Estimated by a model fitted to DFT

{"compound": "θ-Al₂O₃", "space_group": "C2/m, No. 12", "system": "Mn dopant on an Al site adjacent to a Se dopant on an O site", "method": "surrogate HSE06", "remark": "shallow levels aren't counted", "(+1/0) level relative to the valence band maximum [eV]": 2}
{"compound": "SiO2", "space_group": "P3221", "system": "Zn migration by the interstitial mechanism, α-quartz, charge +1", "method": "ML-predicted r2SCAN", "migration barrier [eV]": 0.1}
{"compound": "ferroelectric orthorhombic HfO₂", "system": "F dopant on an O site adjacent to a Cr interstitial", "method": "ML-HSE06", "binding energy for (F_O–Crᵢ)⁺² from F_O⁺¹ + Crᵢ⁺¹ (positive = bound) [eV]": -0.12}
{"compound": "α-quartz GeO₂", "space_group": "P3₁21, No. 152", "system": "C dopant on an O site adjacent to a Mo dopant on a Ge site", "method": "estimated HSE06", "remark": "shallow levels aren't counted", "(+1/0) level relative to the valence band maximum [eV]": 3.22}
{"compound": "2H-MoS₂", "space_group": "P6₃/mmc, No. 194", "system": "Mg dopant on a Mo site adjacent to a Co interstitial", "method": "surrogate HSE06", "binding energy for (Mg_Mo–Coᵢ)⁰ from Mg_Mo⁻¹ + Coᵢ⁺¹ (positive = bound) [eV]": 0.95}
{"compound": "diamond-cubic Ge", "space_group": "Fd-3m, No. 227", "system": "substitutional Ga atom adjacent to a substitutional Zn atom", "method": "ML-predicted HSE06", "binding energy for EF at the VBM (positive = bound) [eV]": -0.11}
{"compound": "SiC", "space_group": "P63mc", "system": "Mn migration by the interstitial mechanism, 4H, charge +1", "method": "estimated r2SCAN", "migration barrier [eV]": 3.25}
{"compound": "baddeleyite (ZrO₂)", "system": "Nb dopant on a Zr site adjacent to a Ta dopant on a Zr site", "method": "ML-predicted HSE06", "remark": "shallow levels aren't counted", "(+1/0) level relative to the valence band maximum [eV]": 4.23}
{"compound": "fluorite CeO₂", "system": "C dopant on a Ce site adjacent to a Sc dopant on a Ce site", "method": "ML-HSE06", "binding energy for (C_Ce–Sc_Ce)⁺³ from C_Ce⁺² + Sc_Ce⁺¹ (positive = bound) [eV]": 1.02}
{"compound": "Ga2O3", "space_group": "C2/m", "system": "Te migration by the vacancy mechanism, β-phase, on O's site, paired with a vacancy of O, charge 0", "method": "ML-estimated r2SCAN", "migration barrier [eV]": 3.78}
{"compound": "diamond cubic Si", "space_group": "Fd-3m, No. 227", "system": "substitutional Ag atom adjacent to a substitutional Au atom", "method": "estimated HSE06", "remark": "shallow levels aren't counted", "(-1/-2) level relative to the valence band maximum [eV]": 1.05}
{"compound": "TiO2", "space_group": "P42/mnm", "system": "Fe migration by the interstitial mechanism, rutile, charge 0", "method": "ML-predicted r2SCAN", "migration barrier [eV]": 0.65}
{"compound": "ZrHfO₄", "space_group": "Pc, No. 7", "system": "Si dopant on a Hf site adjacent to a F interstitial, ordered alloy phase", "method": "ML-HSE06", "binding energy for (Si_Hf–Fᵢ)⁻³ from Si_Hf⁻² + Fᵢ⁻¹ (positive = bound) [eV]": 0.29}
{"compound": "wurtzite ZnO", "space_group": "P63mc", "system": "Nb on Zn's site next to interstitial Cu", "method": "estimated HSE06", "binding energy for (Nb_Zn–Cuᵢ)⁺¹ from Nb_Zn⁺¹ + Cuᵢ⁺¹ + e⁻ (positive = bound) [eV]": -0.16}
{"compound": "2H-WS₂", "system": "Co interstitial adjacent to a Ni interstitial", "method": "ML-HSE06", "binding energy for (Coᵢ–Niᵢ)⁺¹ from Coᵢ⁺¹ + Niᵢ⁰ (positive = bound) [eV]": 0.07}
{"compound": "rhombohedral AlLaO₃", "space_group": "R-3c, No. 167", "system": "Sc dopant on a La site adjacent to a missing La atom", "method": "ML-HSE06", "binding energy for (Sc_La–v_La)⁻² from Sc_La⁰ + v_La⁻² (positive = bound) [eV]": 0.24}
{"compound": "La₂O₃", "space_group": "P-3m1, No. 164", "system": "Sr hopping between interstitial positions, hexagonal, charge state +2", "method": "estimated r2SCAN", "migration barrier [eV]": 1.47}
{"compound": "AlN", "space_group": "P6₃mc, No. 186", "system": "Bi hopping between interstitial positions, wurtzite, charge state +1", "method": "ML-predicted r2SCAN", "migration barrier [eV]": 1.37}
{"compound": "c-In₂O₃", "system": "Be dopant on an In site adjacent to a Ca dopant on an In site", "method": "ML-predicted HSE06", "remark": "shallow levels aren't counted", "(-1/-2) level relative to the valence band maximum [eV]": 1.78}